Surrogate-model predictions for possibly hypothetical materials (not simulated directly):

Calculations on Ga$_{2}$ZnTe$_{3}$Se (P1, no. 1) with ML-r2SCAN+rVV10 yield a phonon free energy at 1000 K of -461 meV/atom.

Calculations on ZnLa$_{2}$O$_{4}$ (I4/mmm, no. 139) with ML-r2SCAN+U yield a hole DOS effective mass of 2.53 m_e.

Calculations on CoSeCl (C2/m, no. 12) with ML-HSE06 hybrid DFT yield a predicted E$_{g}$^SOC of 2.03 eV.

With ML-r2SCAN+rVV10, we obtain for PtCS$_{4}$ (C2/m, no. 12) a highest phonon frequency ω$_{max}$ of 1087 1/cm.

With ML-r2SCAN meta-GGA, we obtain for RhRu$_{3}$Si$_{4}$ (Im$\bar{3}$m, no. 229) a Debye temperature (Θ$_{D}$) of 488 K.

Calculations on Co2CuTeGe (Pmma) with ML-r2SCAN+rVV10 yield an energy by which FM order is favored over the best competing order of -9 meV per magnetic atom.

Calculations on Zn$_{2}$HgMg$_{2}$Se$_{5}$ (I$\bar{4}$m2, no. 119) with ML-r2SCAN+rVV10 and r2SCAN yield an infrared intensity sum of 2216 km/mol.

Calculations on Ba$_{4}$RbKF$_{10}$ (Cm, no. 8) with ML-r2SCAN meta-GGA yield a phonon free energy at 200 K of 7.5 meV/atom.